Surrogate-model predictions

P2/c MgWO4(010) on Pnma Ca2Si(100) by surrogate r²SCAN+rVV10 => work of separation (WoS) 0.95 J/m2
P4/mmm MnPt(001) on P63/mmc NiSb(10-10) by surrogate r²SCAN+rVV10 => work of separation (WoS) 2.57 J/m2
Rh(001)/ilmenite-structured ZnTiO3(0001) by surrogate r²SCAN+rVV10 (remark: this method failed a lab check: a work of adhesion's change between two substrates) => interfacial cleavage energy 1.56 J/m2
P63mc BeO(0001)A on R-3m KLaTe2(0001) by surrogate r²SCAN+rVV10 => work of separation (WoS) 0.47 J/m2